# A fitted model's guesses for real and hypothetical materials (not first-principles results)

amorphous Ti60Fe40 oxide
functional: ML-r2SCAN+rVV10
remark: a learned potential made the glass
density: 4.33 g/cm³

melt-quenched amorphous Sn₄₇Te₁₉Se₃₄
functional: ML-r2SCAN+rVV10
remark: a learned potential made the glass
density: 5.60 g/cm³